Rough figures, taken from calculations and perturbed at random.

Approximate DFT-HSE06 | interstitial As diffusion in orthorhombic Si2N2O (q = -1) | migration energy (Em) parallel to [0 0 1] | 0.4 eV
For interstitial H diffusion in Au, the 3D migration barrier at the approximate DFT-r2SCAN level of theory is about 0.50 eV.
Within approximate DFT-r2SCAN, the migration energy (Em) parallel to [0 0 1] for K migration by the interstitial mechanism in HfSiO4 (I41/amd, zircon-type, charge +1) comes to about 0.02 eV.
Entry for Mo migration by the interstitial mechanism in ZnSe (F-43m, zinc-blende, charge +1, unpaired electrons: 1) (remark: The search reached its limit of time before it had tried every likely hop, so a lower path is likelier than usual; If the spin changes on the way, to 3 unpaired electrons, the barrier in r2SCAN could be as low as 0.98 eV; If the spin changes on the way, to 5 unpaired electrons, the barrier in r2SCAN could be as low as 0.67 eV): approximate DFT-r2SCAN 3D migration barrier = about 1.41 eV.
System: P-vacancy-assisted migration of P-site As in InP (q = +1); functional: approximate DFT-HSE06; 3D migration barrier: 2.50 eV.
Using approximate DFT-r2SCAN, we find that the 3D migration barrier for interstitial H diffusion in tetragonal ZrO2 (q = -1) is 1.57 eV.
The energy barrier for migration within the (0 0 1) plane that approximate DFT-r2SCAN assigns to interstitial Hf diffusion in 4H-SiC (q = 0) (remark: The lowest form's or the saddle's largest moves, in the smaller cell and then in HSE06, add up to over 0.8 Å, so HSE06's value is less sure) is about 1.87 eV.
In the approximate DFT-HSE06 description of Ag migration by the interstitial mechanism in ZrO2 (P21/c, monoclinic, charge +2, unpaired electrons: 1), the 3D migration barrier is 2.91 eV.
When Au-vacancy-assisted migration of Au-site Ag in Au is treated with approximate DFT-r2SCAN, the 3D migration barrier is 0.9 eV.
For the 3D migration barrier for interstitial B diffusion in 3C-SiC (q = +3), the approximate DFT-HSE06 value is about 3.14 eV.
With the approximate DFT-HSE06 functional, the migration energy (Em) parallel to [0 0 1] for Zr-vacancy-assisted migration of Zr-site La in monoclinic ZrO2 (q = -5) works out to 2.69 eV.
The table lists the approximate DFT-r2SCAN migration energy (Em) parallel to [0 0 1] for interstitial Fe diffusion in α-quartz SiO2 (q = +1, unpaired electrons: 3) as 0.22 eV.
Modelling interstitial Ca diffusion in hexagonal La2O3 (q = +2) with approximate DFT-HSE06, one finds that the energy barrier for migration within the (0 0 1) plane is about 1.2 eV.
Result for Ti-vacancy-assisted migration of Ti-site Re in hcp Ti, approximate DFT-r2SCAN level, energy barrier for migration within the (0 0 1) plane: 1.09 eV.
Turning to Ga-vacancy-assisted migration of Ga-site Y in GaAs (q = -3), the approximate DFT-r2SCAN 3D migration barrier amounts to about 2.52 eV.
For interstitial Fe diffusion in polar orthorhombic HfO2 (q = +3, unpaired electrons: 1) (remark: If the spin changes on the way, to 5 unpaired electrons, the barrier in r2SCAN could be as low as 2.20 eV; If the spin changes on the way, to 5 unpaired electrons, the barrier in HSE06 could be as low as 2.04 eV; If the spin changes on the way, to 3 unpaired electrons, the barrier in r2SCAN in the smaller cell could be as low as 2.30 eV), approximate DFT-HSE06 gives the migration energy (Em) parallel to [0 0 1] as about 3.28 eV.
Note that the approximate DFT-r2SCAN energy barrier for migration within the (1 1 -1) plane for interstitial Au diffusion in zinc-blende BAs (q = -1) is 1.8 eV.
The predicted migration energy (Em) parallel to [0 1 0] for interstitial Cu diffusion in θ-Al2O3 (q = +1), using approximate DFT-r2SCAN, is about 0.16 eV.
